Machine-learning estimates, not calculations

cubic titanium(IV) carbide [Fm-3m], interstitial helium (He_i) diffusion, rock-salt by surrogate r2SCAN -> migration barrier 0.98 eV
theta-aluminum(III) oxide [C2/m], (Cl_i–C_O) defect complex by ML-estimated HSE06 -> binding energy of the complex (positive = bound) for C_O⁺ + Cl_i⁺ → (C_O–Cl_i)²⁺ 2.62 eV
α-quartz germanium(IV) oxide, (Li_i–Si_O) defect complex by ML-estimated HSE06 (remark: shallow levels aren't counted) -> transition level ε(−/0) measured from the VBM 3.7 eV
cubic yttrium sesquioxide, (Na_i–Cl_O) defect complex by ML-HSE06 (remark: shallow levels aren't counted) -> transition level ε(0/+) measured from the VBM 4.88 eV
aluminium arsenide, interstitial silicon (Si_i) diffusion, neutral charge state by ML-predicted r2SCAN -> migration barrier 0.87 eV
orthorhombic nickel monosilicide [Pnma], diffusion of silicon-site oxygen via silicon vacancies, orthorhombic by ML-r2SCAN -> migration barrier 1.8 eV
aluminium nitride, (P_Al–Cd_Al) defect complex by ML-HSE06 (remark: shallow levels aren't counted) -> transition level ε(−/+) measured from the VBM 4.37 eV
bixbyite diindium trioxide [Ia-3], (F_O–Cl_O) defect complex by ML-estimated HSE06 -> binding energy of the complex (positive = bound) for Cl_O⁺ + F_O⁺ → (Cl_O–F_O)²⁺ -0.27 eV
elemental silicon, (O_i–Mn_i) defect complex by ML-estimated HSE06 -> binding energy of the complex (positive = bound) for Mn_i⁺ + O_i⁰ → (Mn_i–O_i)⁺ 0.83 eV
molybdenite (moly disulfide) [P63/mmc], (O_S–Li_Mo) defect complex by ML-estimated HSE06 -> binding energy of the complex (positive = bound) for Li_Mo²⁻ + O_S⁰ → (Li_Mo–O_S)²⁻ 0.67 eV
4H-SiC [P63mc], B on Si's site next to Cd on C's site by ML-HSE06 -> binding energy of the complex (positive = bound) for B_Si⁰ + Cd_C⁺ → (B_Si–Cd_C)⁺ 2.92 eV
β-trisilicon tetranitride [P63/m], (Zr_Si–Mg_Si) defect complex by ML-estimated HSE06 (remark: shallow levels aren't counted) -> transition level ε(−/0) measured from the VBM 0.92 eV
HfSiO4 [I41/amd], N on O's site next to W on Hf's site by ML-predicted HSE06 -> binding energy of the complex (positive = bound) for neutral pair from neutral constituents 2.46 eV
monoclinic HfO2 [P21/c], La on Hf's site next to Mn on Hf's site by ML-estimated HSE06 -> binding energy of the complex (positive = bound) for La_Hf⁻ + Mn_Hf⁰ → (La_Hf–Mn_Hf)⁻ 0.37 eV
Ga2O3 [C2/m], Pd migration by the interstitial mechanism, β-phase, charge +3 by surrogate r2SCAN -> migration barrier 0.87 eV
α-quartz SiO2 [P3221], Al on Si's site next to interstitial O by ML-estimated HSE06 -> binding energy of the complex (positive = bound) for neutral pair from neutral constituents 1.67 eV
CuAu-I ordered In0.5Ga0.5As, (W_Ga–Te_As) defect complex, chemically ordered alloy by ML-estimated HSE06 (remark: shallow levels aren't counted) -> transition level ε(0/2+) measured from the VBM 0.58 eV
tetragonal tin(IV) oxide [P42/mnm], interstitial iron (Fe_i) diffusion, rutile, 2+ charge state by estimated r2SCAN -> migration barrier 0.76 eV
InGaZnO4 [P2/m], Ti on In's site next to Ti on In's site, an ordered alloy by surrogate HSE06 -> binding energy of the complex (positive = bound) for Ti_In⁺ + Ti_In⁺ → (Ti_In–Ti_In)²⁺ -0.19 eV
monoclinic ordered Hf0.5Zr0.5O2 [Pc], (Mg_Hf–As_Hf) defect complex, chemically ordered alloy by ML-estimated HSE06 (remark: shallow levels aren't counted) -> transition level ε(−/+) measured from the VBM 1.13 eV
hexagonal boron nitride [P63/mmc], diffusion of nitrogen-site chlorine via nitrogen vacancies, hexagonal, 1- charge state by ML-estimated r2SCAN -> migration barrier 4.31 eV
gallium mononitride, (Ni_i–H_i) defect complex by ML-estimated HSE06 (remark: shallow levels aren't counted) -> transition level ε(+/2+) measured from the VBM 1.01 eV
Pt [Fm-3m], Sr migration by the vacancy mechanism, fcc, on Pt's site, paired with a vacancy of Pt by surrogate r2SCAN -> migration barrier 1.89 eV
zinc-blende SiGe [F-43m], interstitial K next to interstitial K, an ordered alloy by estimated HSE06 -> binding energy of the complex (positive = bound) for neutral pair from neutral constituents -0.04 eV